Estimated by a model fitted to DFT

Task: estimate the estimated HSE result for a defect pair of a fluorine interstitial and a carbon self-interstitial in cubic diamond (C).
Answer: binding energy (positive if they attract) (C_i(0) + F_i(-1) → C_i–F_i(-1)) 1.61 eV